1. YbSi₂(11-21)/Pd(111): ML-r2SCAN+rVV10 (remark: this method failed a lab check) work of separation 4.0 J/m²
2. interface of Al₀.₉₃₇₅Ga₀.₀₆₂₅As with Si₀.₂₅Ge₀.₇₅ grown on Si₀.₂₅Ge₀.₇₅(001): ML-HSE06 with spin–orbit coupling (remark: this method failed a lab check) hole barrier from the first layer into the second -0.9 eV
3. SnZnAsP (Cc): ML-hybrid DFT (HSE06) estimated band gap 1.2 eV
4. MoReAl2Ge2 (P4mm), (001) surface: ML-DFT-LDA surface energy 1.9 J/m²
5. MnRb₂O₃ (Cmcm): ML-r2SCAN+U (remark: without LO-TO splitting) highest zone-center phonon 751 cm⁻¹
6. bilayer of CoSbS₃: ML-r2SCAN+rVV10 (remark: this method failed a lab check) work of separation 0.41 J/m²
7. Sc₂LuNdO₆ (Pmc2₁): ML-DD-RSH-CAM (remark: 4f levels left out) estimated band gap 7.5 eV
8. largely disordered Ru₃Nb–ZrO₂ interface: ML-DFT (r2SCAN) (remark: a learned potential made the glass) unrelaxed work of separation 3.0 J/m²
9. P42/mnm MgF2(100) on I-4 InPS4(100): ML-r2SCAN+rVV10 with HSE06 band edges valence offset (film less substrate) -4.0 eV
10. Se₇₇Ge₁₄Ga₉ glass: ML-r2SCAN+D3 (remark: a learned potential made the glass) estimated gap without tail states 1.6 eV
11. R-3c TeO3(01-12) on I-42d MgGeAs2(110), fit 2: ML-r2SCAN+rVV10 (remark: this method failed a lab check) work of separation 3.1 J/m²
12. (10-11)-oriented EuCaSO₃F₃ surface (R-3), from the bulk band edges: ML-hybrid DFT (HSE06) ionization energy 5.7 eV
13. CoMo₂VSb₄ (P-3m1): ML-DFT (r2SCAN) shear modulus 72 GPa
14. Na₅S₂Br (I4/mcm): ML-r2SCAN+rVV10 hole mass 2.3 m_e
15. SrSiN2 (P21/c), Fe on Sr's site: ML-r2SCAN with HSE06 band edges (remark: further charges may be stable) transition level above valence band (0/-1) 2.5 eV
16. In₃Sc₄Zr (P4/mmm): ML-DFT (r2SCAN) shear modulus 36 GPa